These calculated values have been blurred a little, so none is exact.

The approximate r²SCAN value of the charge-state transition level (-4/-6) referenced to the VBM for W incorporated on the Hf sublattice (W_Hf) in ordered Hf0.5Zr0.5O2 (No. 7, chemically ordered alloy) (remark: some electrons of W_Hf(-4) may be the host's own; some electrons of W_Hf(-6) may be the host's own; W_Hf(-6) may not be converged; the host may rearrange around W_Hf(-6)) is 4.46 eV.
For the C-Ga pair (C_As–Ga_As) in zincblende GaAs, we find the approximate HSE charge-state transition level (-2/-3) referenced to the VBM to be about 0.56 eV.
Here the charge-state transition level (+3/+1) referenced to the VBM for the B-C pair (B_Si–C_O) in α-quartz SiO2 (No. 154) (remark: B_Si–C_O(+3) may not be converged; the host may rearrange around B_Si–C_O(+3)) is given by approximate HSE as about 1.3 eV.
In this work, the charge-state transition level (+1/-1) referenced to the VBM for As on Si's site next to interstitial O in 4H-SiC (P63mc) at the approximate r²SCAN level is 1.6 eV.
The charge-state transition level (+2/+1) referenced to the VBM that approximate r²SCAN assigns to Mg incorporated on the Ge sublattice (Mg_Ge) in hexagonal GeO2 (remark: the host may rearrange around Mg_Ge(+1); the host may rearrange around Mg_Ge(+2)) is -1.06 eV.
With the approximate PBE0 functional, the charge-state transition level (-1/-2) referenced to the VBM for the Sc-Si pair (Sc_Hf–Si_Hf) in monoclinic HfO2 works out to about 5.19 eV.
Applied to the C-vacancy pair (C_O–Va_O) in o-HfO2 (No. 29), approximate r²SCAN gives the charge-state transition level (-2/-4) referenced to the VBM as 4.81 eV.
